Estimates, from a fitted model

Columns: ML-estimated zero-frequency dielectric constant; ML-estimated thermal conductivity k [W/m·K]; ML-estimated Debye temperature [K]; ML-estimated formation enthalpy [eV per atom]; ML-estimated band gap [eV]
AlO | 7.6 22.5 656 -2.82 3.61
Ba2In0.1Ho0.9NbCe0.018O6.036 | 38.3 2.66 433 -3.39 3.75
Al3ScBa4O10 | 13.8 1.54 413 -3.42 5.59
Fe0.651Ru0.279O | 19.8 5.0 410 -1.29 0.53
LaGa3O6 (C2) | 14.1 3.38 436 -2.64 4.65
Mg3N2O8 | 5.9 3.81 515 -1.66 4.67
Hg3O4PS | 13.2 1.20 190 -1.24 2.84
Sr3Ta2MnO9 | 31.2 2.10 412 -3.18 2.97
Al9CrO18N2 | 7.8 4.84 708 -2.87 3.68
Zn2VScS6 | 12.6 1.59 321 -1.23 1.30
GaYCaO4 | 12.0 4.64 479 -3.22 5.16
Al0.5B0.5N | 9.1 46.7 1147 -1.38 6.08
CdH2O7Sr2V2 | 14.6 1.84 391 -2.34 1.95
Bi2Al2Cs2O7 | 11.3 1.22 238 -2.24 3.83
Ba3Sc2P4O16 | 9.8 2.11 418 -3.25 5.77
Na3NdSc4O9 | 17.7 2.58 541 -3.32 5.31
LiS3 | 8.6 2.32 289 -0.59 2.27
InSbTe2 (I-42d) | 57 0.89 169 -0.25 0.47
PrFeS3 | 22.5 1.49 301 -1.51 0.69
Na3Te6Tm2Lu3S3 | 14.6 1.07 192 -1.64 1.86
V4YbRbO12 | 11.6 2.20 349 -2.69 2.55
Rh2Cd3Ge6O18 | 9.6 3.71 404 -1.67 2.67
Rb3P (rubidium phosphide) | 11.2 0.76 142 -0.34 0.87
ZnHfS3 | 21.5 1.89 263 -1.44 2.29